Learned estimates of DFT results for known or invented materials (not calculations).

Compound & Symmetry & Case & Functional & Remark & Result \\
\hline
Cu(111) (Fm$\bar{3}$m)/InGaP$_2$(100) (P$\bar{4}$m2) [zincblende (110)] interface, coincidence cell 2 & - & - & ML-r²SCAN+rVV10 with HSE06 band edges & this method failed a lab check & Schottky barrier Φ$_n$ 0.79 eV \\
melt-quenched amorphous germanium-silicon-selenium (14 at.% Ge, 21 at.% Si and 65 at.% Se) & - & - & ML-r²SCAN+rVV10 & a learned potential made the glass & formation energy per atom -0.30 eV/atom \\
copper & P4$_1$32 & dilute Sb impurity & ML-r²SCAN & - & solution energy E$_{sol}$ (elemental solute reference) 0.73 eV \\
amorphous Si39Nb36Al16B9 oxide & - & - & ML-r²SCAN+rVV10 & a learned potential made the glass & density (d) 3.06 g/cm3 \\
full-Heusler Ba$_2$AuSb & - & (110) face & ML-r²SCAN+rVV10 & - & E$_{surf}$ 0.61 J m-2 \\
Be3 N5 P1 Sn1 & P2$_1$ & (10$\bar{2}$) face & ML-r²SCAN+rVV10 & - & ionization energy 5.63 eV \\
F4 Rb1 Ti1 & P4/nmm & - & ML-HSE06 & - & electronic contribution to the dielectric constant 2.19 \\
Co(0001) deposited on TaSi$_2$(10$\bar{1}$1) & - & - & ML-r²SCAN+rVV10 & this method failed a lab check & ideal work of separation (W$_{sep}$) 3.93 J m-2 \\
Ir & Fm-3m & dilute Rh solute & ML-r²SCAN & - & solution energy E$_{sol}$ (elemental solute reference) -0.09 eV \\
Y5ThN6 & C2/m & (001) surface & ML-r²SCAN & - & E$_{vac}$ − E$_F$ 2.59 eV \\
Gd1 Ge2 Pt2 & I4/mmm & - & ML-r²SCAN & - & compression modulus 137 GPa \\
Rb2SnS2 & P21/c & - & ML-HSE06 & - & predicted electronic band gap 2.22 eV \\
C$_5$H$_{10}$N$_7$NaO$_2$ & P$\bar{1}$ & - & ML-r²SCAN+rVV10 & - & hole mass 12.3 m₀ \\
cotunnite strontium fluoride & - & - & ML-r²SCAN & - & electronic contribution to the dielectric constant 2.29 \\
Pd2W5 & I4/mmm & - & ML-r²SCAN & - & compression modulus 282 GPa \\
zirconium & P6$_3$/mmc & dilute Mn impurity & ML-r²SCAN & - & solution energy E$_{sol}$ (elemental solute reference) 0.36 eV \\
TaC(100) (Fm$\bar{3}$m)/Bi$_2$Te$_2$Se(0001) (R$\bar{3}$m) interface & - & - & ML-r²SCAN+rVV10 & this method failed a lab check & separation work 0.59 J m-2 \\
melt-quenched amorphous Ta-Hf-Nb-O (cation ratio Ta:Hf:Nb = 71:20:9) & - & - & ML-r²SCAN+rVV10 & a learned potential made the glass & formation energy per atom -3.14 eV/atom \\
Bi1 Mo1 Nd2 O16 Te4 & P$\bar{1}$ & - & ML-HSE06 & - & electronic contribution to the dielectric constant 4.26 \\
Mg6 O15 Pb1 Si3 Zn1 & R$\bar{3}$ & (10$\bar{1}$1) face & ML-r²SCAN & - & E$_{surf}$ 1.30 J m-2 \\
Ba7Al(BO3)6 & R-3 & - & ML-r²SCAN & without LO-TO splitting & highest Γ-point phonon frequency 1255 cm-1 \\
Ga7 Pt1 & Fm$\bar{3}$m & (111) face & ML-RPBE & - & *CO adsorption energy ΔE from RPBE -0.35 eV \\
LaRh$_3$ contact to CdSe(0001) & - & - & ML-r²SCAN & - & interface energy per unit area -0.69 J m-2 \\
Cs2 La1 Te1 Y1 & Pbcm & - & ML-HSE06 & - & predicted electronic band gap 0.00 eV \\
As6 O25 Te6 Zn4 & P$\bar{1}$ & - & ML-HSE06 with spin-orbit coupling where it matters, over all directions & - & electron band mass 1.68 m₀ \\
Pt(110) (Fm$\bar{3}$m)/CdP$_2$(010) (Pna2$_1$) interface & - & - & ML-r²SCAN+rVV10 & this method failed a lab check & separation work 2.86 J m-2 \\
Ga1 Ge1 P1 Si1 & Cc & - & ML-r²SCAN and r²SCAN+rVV10 & - & static relative permittivity 13.0 \\
Cs2CaNi2Te3S4 & I4mm & (100) surface & ML-r²SCAN & - & E$_{vac}$ − E$_F$ 4.20 eV \\
In1 Ni1 O6 Pu1 & P$\bar{3}$1c & - & ML-r²SCAN & - & hole mass 4.7 m₀ \\
Li5 O4 Tl1 & Pmmn & (100) face, from the bulk band edges & ML-HSE06 & - & ionization energy 5.94 eV \\
Cr2 Mn1 O6 Zn1 & R3 & - & ML-HSE06 & - & electronic contribution to the dielectric constant 5.90 \\
BP(110) (F$\bar{4}$3m)/ZnO(0001)A (P6$_3$mc) interface & - & - & ML-r²SCAN+rVV10 & this method failed a lab check & separation work 2.38 J m-2 \\